# A fitted model's guesses for possibly hypothetical materials

Calculations on Sr6MnGaAs3N3 in Cmm2 with ML-r2SCAN shifted to the HSE06 gap yield a direct absorption at 589 nm of 14.1 per μm.
Calculations on Ge7H3I2NO in #2 with ML-r2SCAN+rVV10 shifted to the HSE06 gap yield a direct absorption at 589 nm of 5.6 per μm.
Calculations on Sr7Ca3Se5S5 in #123 with ML-r2SCAN+rVV10 shifted to the HSE06 gap yield a direct absorption at 589 nm of 0.0 per μm.
Calculations on CdCu3Ti4O12 in #9 with ML-r2SCAN shifted to the HSE06 gap yield a direct absorption at 589 nm of 0.0 per μm.
Calculations on Cs6ZrFe3Se4O5 in #9 with ML-r2SCAN+U shifted to the HSE06 gap yield a direct absorption at 589 nm of 0.0 per μm.
Calculations on KFeCaBr6 in #149 with ML-r2SCAN+rVV10 shifted to the HSE06 gap yield a direct absorption at 589 nm of 0.0 per μm.
Calculations on Na2NiRe2S6 in C2/m with ML-r2SCAN shifted to the HSE06 gap yield a direct absorption at 589 nm of 8.9 per μm.
With ML-r2SCAN shifted to the HSE06 gap, we obtain for BaCu4TiO(NO4)4 in #90 a direct absorption at 589 nm of 0.0 per μm.
With ML-r2SCAN+rVV10 shifted to the HSE06 gap, we obtain for Cs2LuScS4 in #164 a direct absorption at 589 nm of 0.0 per μm.
With ML-r2SCAN+rVV10 shifted to the HSE06 gap, we obtain for YSbS4 in P-1 a direct absorption at 589 nm of 1.3 per μm.
With ML-r2SCAN shifted to the HSE06 gap, we obtain for Na5GaGe2 in #11 a direct absorption at 589 nm of 46.6 per μm.
With ML-r2SCAN shifted to the HSE06 gap, we obtain for Hg2SiO4 in #148 a direct absorption at 589 nm of 0.0 per μm.
Calculations on KLaBr4 in #15 with ML-r2SCAN+rVV10 shifted to the HSE06 gap yield a direct absorption at 589 nm of 0.0 per μm.
Calculations on Dy2Cu3MnF14 in #2 with ML-r2SCAN shifted to the HSE06 gap yield a direct absorption at 589 nm of 0.0 per μm.
With ML-r2SCAN shifted to the HSE06 gap+SOC, we obtain for KGaGeTe3 in #156 a direct absorption at 589 nm of 27.9 per μm.
Calculations on Ac20H20Cl4CuN14 in #2 with ML-r2SCAN+rVV10 shifted to the HSE06 gap yield a direct absorption at 589 nm of 1.7 per μm.